Estimates for ideal, clean interfaces

Im-3m W(110) on Pm-3m MgAu(100) by ML-r²SCAN+rVV10 => work of separation 3.1 J/m^2